Estimates, from a fitted model

compound | ML-estimated Debye temperature [kelvin]
Li<sub>12</sub>CeB<sub>6</sub>: 431
Ba<sub>3</sub>Co<sub>2</sub>O<sub>5.9</sub>S<sub>0.1</sub>: 304
CoNb<sub>2</sub>Mo: 362
Na<sub>4</sub>SiTe<sub>4</sub>: 159
Rb<sub>3</sub>V<sub>3</sub>S<sub>11</sub>: 192
Cu<sub>2</sub>MgSb: 263
Mn3.4Al0.6: 443
BaCd<sub>2</sub>S<sub>3</sub>: 233
SmPbSn: 188
CaBa<sub>4</sub>As<sub>3</sub>: 190
VPd<sub>2</sub>Sn: 205
Ti<sub>2</sub>Pd<sub>2</sub>InBi: 270
Al0.9Mn0.1Cu2Zr: 329
NbSe1.7Te0.3 (R3m): 212
Hf<sub>2</sub>Ni<sub>2</sub>Bi: 250
Bi<sub>0.4</sub>Si<sub>0.6</sub>Se<sub>0.34</sub>S<sub>0.66</sub>: 185